Rough figures, taken from calculations and perturbed at random

| Compound | Space group | Case | Method | Result |
|---|---|---|---|---|
| InGaZnO4 | P2/m | F on O's site next to interstitial H, an ordered alloy | approximate HSE06 hybrid DFT | association energy for neutral defects (energy released on pairing) -0.12 eV |
| 4H-silicon carbide | P6$_3$mc | P-O pair ($\mathrm{P_{Si}}$–$\mathrm{O_{i}}$) | approximate HSE06 hybrid DFT | association energy for Fermi level in the middle of the gap (energy released on pairing) 0.4 eV |
| cubic yttrium oxide | - | Al-Hf pair ($\mathrm{Al_{Y}}$–$\mathrm{Hf_{Y}}$) | approximate HSE06 hybrid DFT | association energy for Fermi level at the host's own trapped hole's level (energy released on pairing) -0.36 eV |
| beta-gallium oxide | C2/m | Hf-Hf pair ($\mathrm{Hf_{Ga}}$–$\mathrm{Hf_{Ga}}$) | approximate HSE06 hybrid DFT | association energy for Fermi level at the conduction band minimum (energy released on pairing) -0.37 eV |